Machine-learning estimates

Cd vacancy in CdSr2Se3 in Cc (in the growth that favours it most) was studied in ML-r2SCAN with HSE06 band edges (remark: further charges may be stable), where its defect formation energy E^f for a mid-gap Fermi level equals 1.34 eV.

Within ML-r2SCAN+rVV10 with HSE06 band edges, Cd on Cu's site in ZnCdCu4Ge2S8 in Pc (in the growth that favours it most) (remark: further charges may be stable) is found to have a defect formation energy E^f for a mid-gap Fermi level of 0.62 eV.

C at the N position in GaCa3N3 in P63/m was studied in an ML model of the study of a defect (r2SCAN+rVV10, against HSE06's band edges) (remark: further charges may be stable), where its ΔHf of the defect at EF = E_VBM + Eg/2 in its most favorable growth limit equals 2.43 eV.

Within ML-r2SCAN with HSE06 band edges, a native As interstitial in nitrosonium hexafluoroarsenate in R3 (in the growth environment that most promotes this defect) (remark: further charges may be stable) is found to have a defect formation energy E^f for a mid-gap Fermi level of 3.36 eV.

Within ML-r2SCAN with HSE06 band edges, Si at the P position in ordered Ga0.75Al0.25P in P-43m (in the growth environment that most promotes this defect) (remark: further charges may be stable) is found to have a defect formation energy E^f for a mid-gap Fermi level of 0.71 eV.

Within ML-r2SCAN with HSE06 band edges, Ti on V's site in Tm3Sc2TlV6O24 in P2/c (in the growth that favours it most) (remark: further charges may be stable) is found to have a defect formation energy E^f for a mid-gap Fermi level of 1.47 eV.

Within ML-r2SCAN with HSE06 band edges, K at the Ba position in BaZnBO3F in P-6 (in the growth environment that most promotes this defect) (remark: further charges may be stable) is found to have a defect formation energy E^f for a mid-gap Fermi level of 0.07 eV.

Within an ML model of the study of a defect (r2SCAN+rVV10, against HSE06's band edges), Fe on Cu's site in CsCuSe4 in P212121 (remark: further charges may be stable) is found to have a ΔHf of the defect at EF = E_VBM + Eg/2 in its most favorable growth limit of 0.87 eV.

Within an ML model of the study of a defect (r2SCAN+rVV10, against HSE06's band edges, with one trapped carrier's self-interaction removed), N on S's site in LiAgSiS3 in P21/c (remark: further charges may be stable) is found to have a ΔHf of the defect at EF = E_VBM + Eg/2 in its most favorable growth limit of 1.71 eV.

N at the S position in BiBaBS4 in C2/m (in the growth environment that most promotes this defect) was studied in ML-r2SCAN with HSE06 band edges (remark: further charges may be stable), where its defect formation energy E^f for a mid-gap Fermi level equals 2.75 eV.

Within ML-r2SCAN with HSE06 band edges, N on P's site in Mg2Si2AsP3 in C2 (in the growth that favours it most) (remark: further charges may be stable) is found to have a defect formation energy E^f for a mid-gap Fermi level of 1.61 eV.

Within an ML model of the study of a defect (r2SCAN, against HSE06's band edges), Ni in an interstitial position in CdBeGe2As4 in I-4 (remark: further charges may be stable) is found to have a ΔHf of the defect at EF = E_VBM + Eg/2 in its most favorable growth limit of 1.65 eV.

Within an ML model of the study of a defect (r2SCAN, against HSE06's band edges, with one trapped carrier's self-interaction removed), Ag at the Cd position in ZnCd2S3 in Imm2 (remark: further charges may be stable) is found to have a ΔHf of the defect at EF = E_VBM + Eg/2 in its most favorable growth limit of 0.53 eV.

Within ML-r2SCAN with HSE06 band edges, a native Ga interstitial in AGGS in I-4 (in the growth environment that most promotes this defect) (remark: further charges may be stable) is found to have a defect formation energy E^f for a mid-gap Fermi level of 2.49 eV.

Within ML-r2SCAN with HSE06 band edges, Y on the N site in YNO4 in P212121 (in the growth environment that most promotes this defect) (remark: further charges may be stable) is found to have a defect formation energy E^f for a mid-gap Fermi level of 4.09 eV.

Al at the Sn position in chalcopyrite SnMgP2 (in the growth environment that most promotes this defect) was studied in ML-r2SCAN with HSE06 band edges (remark: further charges may be stable), where its defect formation energy E^f for a mid-gap Fermi level equals 0.57 eV.

Within an ML model of the study of a defect (r2SCAN, against HSE06's band edges), F in an interstitial position in AlGaLaN3 in Cc (remark: further charges may be stable) is found to have a ΔHf of the defect at EF = E_VBM + Eg/2 in its most favorable growth limit of 2.50 eV.

Within ML-r2SCAN with HSE06 band edges, a missing Sn atom in Sn9IrLiK4 in I4mm (in the growth environment that most promotes this defect) (remark: further charges may be stable) is found to have a defect formation energy E^f for a mid-gap Fermi level of 1.29 eV.

Within an ML model of the study of a defect (r2SCAN, against HSE06's band edges), O in an interstitial position in ZnBeSi2P4 in I-4 (remark: further charges may be stable) is found to have a ΔHf of the defect at EF = E_VBM + Eg/2 in its most favorable growth limit of 2.80 eV.

Within ML-r2SCAN with HSE06 band edges, Er at the Ca position in PbCl2-type calcium fluoride (in the growth environment that most promotes this defect) (remark: further charges may be stable) is found to have a defect formation energy E^f for a mid-gap Fermi level of -2.13 eV.

Within ML-r2SCAN with HSE06 band edges, Mo at the vanadium position in VCuO3 in R-3 (in the growth environment that most promotes this defect) (remark: further charges may be stable) is found to have a defect formation energy E^f for a mid-gap Fermi level of 0.19 eV.

Within ML-r2SCAN with HSE06 band edges, Ra on the Zn site in RaZn2P2O8 in P21/c (in the growth environment that most promotes this defect) (remark: further charges may be stable) is found to have a defect formation energy E^f for a mid-gap Fermi level of 1.79 eV.

F in an interstitial position in PdSi64 in P-43m was studied in an ML model of the study of a defect (r2SCAN, against HSE06's band edges) (remark: further charges may be stable), where its ΔHf of the defect at EF = E_VBM + Eg/2 in its most favorable growth limit equals 2.07 eV.

H in an interstitial position in Al6Sr2O11 in Pnnm (in the growth environment that most promotes this defect) was studied in ML-r2SCAN with HSE06 band edges (remark: further charges may be stable), where its defect formation energy E^f for a mid-gap Fermi level equals 1.16 eV.